## CuRu2Nb in Fm-3m
ML-r2SCAN meta-GGA results
formation enthalpy: -0.1 eV/atom

## Ir3Cd/a-HfSiO4 gate stack
ML-r2SCAN meta-GGA results
remark: a learned potential made the glass
unrelaxed work of separation: 0.7 J/m^2

## amorphous In0.59Hf0.41O1.71
ML-r²SCAN+rVV10 results
remark: a learned potential made the glass
Young's modulus: 120 GPa

## Zr6O in P-31m
ML-r2SCAN meta-GGA results
resistivity ρ at 300 K: 59 micro-ohm cm

## amorphous Ge41Hf31Mo28 oxide
ML-r²SCAN with HSE06's shift results
remark: a learned potential made the glass; this method failed a lab check
estimated Tauc band gap: 4.2 eV

## ordered Ba0.5Ca0.5S(1 1 8) slab in I41/amd
ML-r²SCAN+rVV10 results
surface energy per unit area: 0.5 J/m^2

## monolayer ZrS3 on Co(0001)
ML-r²SCAN+rVV10 results
unrelaxed work of separation W_sep: 2.4 J/m^2

## Rb2LiAgF6 in Fm-3m
ML-r2SCAN meta-GGA results
m_h: 6 m_0

## Ca2Zn6GaCu4Au2 in Amm2
ML-r2SCAN meta-GGA results
estimated band-gap energy: 0.0 eV

## Pt19Ge(1 1 5) slab in P4/mmm
ML-r2SCAN meta-GGA results
work function φ: 5.6 eV

## LaTiNbO6 in P-1
ML-r2SCAN meta-GGA results
shear modulus G: 53 GPa

## amorphous Ge0.45Zr0.21Sb0.17Se0.17
ML-r²SCAN+rVV10 results
remark: a learned potential made the glass
Young's modulus: 62 GPa